Estimated by a model fitted to DFT

With estimated r2SCAN+rVV10, we obtain for CuAu(101) on SrO(110) (rock salt structure) (remark: this method failed a lab check: a work of adhesion's change between two substrates) an interfacial work of separation of 1.16 J m-2.

With estimated r2SCAN+rVV10, we obtain for P-6m2 ZrTe(10-11) on I-42d CuGaS2(110) (remark: this method failed a lab check: work of separation) an interfacial work of separation of 1.98 J m-2.

Calculations on TaS2 (0001) [P63/mmc]/Ta2B (001) [I4/mcm] with estimated r2SCAN+rVV10 yield an interfacial work of separation of 2.78 J m-2.

Calculations on Ti3AlC (111) [Pm-3m]/Ca3VN3 (010) [Cmcm] with estimated r2SCAN+rVV10 (remark: this method failed a lab check: work of separation) yield an interfacial work of separation of 1.85 J m-2.